RbSmSe2(10-14) (R-3m)/BaZnOS(010) (Cmcm)
functional: ML-r2SCAN+rVV10
remark: this method failed a lab check
work of separation per unit area: 0.50 J/m²

CaO(100) (Fm-3m)/InSe(0001) (P6_3/mmc)
functional: ML-r2SCAN+rVV10
remark: this method failed a lab check
work of separation per unit area: 0.33 J/m²

CaTi2O4(001) (Cmcm)/Bi2O2Se(112) (I4/mmm)
functional: ML-r2SCAN+rVV10
remark: this method failed a lab check
work of separation per unit area: 1.73 J/m²

Au(110) (Fm-3m)/Bi2O2Se(101) (I4/mmm)
functional: ML-r2SCAN+rVV10
remark: this method failed a lab check
work of separation per unit area: 0.95 J/m²

PaAs2(001) (P4/nmm)/NiTiO3(0001) (R-3)
functional: ML-r2SCAN+rVV10
remark: this method failed a lab check
work of separation per unit area: 1.07 J/m²

Ni3C(01-12) (R-3c)/AlN(10-10) (P6_3mc)
functional: ML-r2SCAN+rVV10
remark: this method failed a lab check
work of separation per unit area: 2.87 J/m²

P63/mmc Cr2AlC(0001) on P21/c ZrO2(110)
functional: ML-r2SCAN+rVV10
remark: this method failed a lab check
work of separation per unit area: 2.00 J/m²

NaLuS2(10-14) (R-3m)/AlGaN2(100) (Pmc2_1) [wurtzite (11-20)], coincidence cell 2
functional: ML-r2SCAN+rVV10
remark: this method failed a lab check
work of separation per unit area: 1.33 J/m²

Y4C5(100) (Pbam)/K3P(0001) (P6_3/mmc)
functional: ML-r2SCAN+rVV10
remark: this method failed a lab check
work of separation per unit area: 0.64 J/m²

NiSi2(111) (Fm-3m)/Pd3Te2(021) (Cmcm)
functional: ML-r2SCAN+rVV10
remark: this method failed a lab check
work of separation per unit area: 2.13 J/m²

R-3m NaScO2(0001) on P63/mmc Hf(0001)
functional: ML-r2SCAN+rVV10
remark: this method failed a lab check
work of separation per unit area: 0.43 J/m²

I4/mcm Ta5Si3(211) on P-31m SrSb2O6(10-11)
functional: ML-r2SCAN+rVV10
remark: this method failed a lab check
work of separation per unit area: 3.20 J/m²

RbO(001) (Immm)/RhF3(01-12) (R-3c)
functional: ML-r2SCAN+rVV10
remark: this method failed a lab check
work of separation per unit area: 1.05 J/m²

SrTl(111) (Pm-3m)/NaF(100) (Fm-3m)
functional: ML-r2SCAN+rVV10
remark: this method failed a lab check
work of separation per unit area: 0.41 J/m²

Ti5Al2C3(0001) (R-3m)/Cu2CdSnTe4(001) (I-42m)
functional: ML-r2SCAN+rVV10
remark: this method failed a lab check
work of separation per unit area: 2.91 J/m²

AlN(10-10) (P6_3mc)/NaHF2(01-12) (R-3m)
functional: ML-r2SCAN+rVV10
remark: this method failed a lab check
work of separation per unit area: 1.27 J/m²

CdTe(100) (F-43m)/InGaO3(0001) (P6_3/mmc), coincidence cell 2
functional: ML-r2SCAN+rVV10
remark: this method failed a lab check
work of separation per unit area: 0.58 J/m²

BiPO4(10-10) (P3_121)/TiN(100) (Fm-3m)
functional: ML-r2SCAN+rVV10
remark: this method failed a lab check
work of separation per unit area: 1.11 J/m²

Pbcn Rh2O3(100) on R-3m KLaS2(10-14)
functional: ML-r2SCAN+rVV10
remark: this method failed a lab check
work of separation per unit area: 1.61 J/m²

Pm-3n V3Sn(111) on Pca21 HfO2(110)
functional: ML-r2SCAN+rVV10
remark: this method failed a lab check
work of separation per unit area: 2.77 J/m²

Ni3Si(100) (Pm-3m)/Li2S(110) (Fm-3m)
functional: ML-r2SCAN+rVV10
remark: this method failed a lab check
work of separation per unit area: 1.60 J/m²

Co2B(101) (I4/mcm)/AuZn(110) (Pm-3m), coincidence cell 2
functional: ML-r2SCAN+rVV10
remark: this method failed a lab check
work of separation per unit area: 3.12 J/m²

Zn2SnO4(010) (Imma) [spinel (110)]/V2O5(001) (P2_1/m)
functional: ML-r2SCAN+rVV10
remark: this method failed a lab check
work of separation per unit area: 0.54 J/m²

P-3m1 Ta2C(01-11) on P4/mmm MnIr(112)
functional: ML-r2SCAN+rVV10
remark: this method failed a lab check
work of separation per unit area: 4.31 J/m²

P63/mcm Ta5N6(10-10) on I-42d CuGaS2(101)
functional: ML-r2SCAN+rVV10
remark: this method failed a lab check
work of separation per unit area: 2.36 J/m²

AgInTe2(001) (I-42d)/SrBiO3(010) (P2_1/c)
functional: ML-r2SCAN+rVV10
remark: this method failed a lab check
work of separation per unit area: 1.01 J/m²

Ar(100) (Fm-3m)/CaF2(111) (Fm-3m)
functional: ML-r2SCAN+rVV10
remark: this method failed a lab check
work of separation per unit area: 0.12 J/m²

Li2CeP2(0001) (P-3m1)/LaNbO4(22-1) (C2/c)
functional: ML-r2SCAN+rVV10
remark: this method failed a lab check
work of separation per unit area: 0.94 J/m²

C2/m Ga2O3(100) on F-43m ZnS(110)
functional: ML-r2SCAN+rVV10
remark: this method failed a lab check
work of separation per unit area: 0.38 J/m²

Ti3AlN(110) (Pm-3m)/Te2O5(001) (P2_1)
functional: ML-r2SCAN+rVV10
remark: this method failed a lab check
work of separation per unit area: 5.08 J/m²

NbBO4(100) (I4_1/amd)/CdS(10-10) (P6_3mc)
functional: ML-r2SCAN+rVV10
remark: this method failed a lab check
work of separation per unit area: 0.51 J/m²

Bi4Se3(0001) (R-3m)/SrMg2N2(0001) (P-3m1)
functional: ML-r2SCAN+rVV10
remark: this method failed a lab check
work of separation per unit area: 0.56 J/m²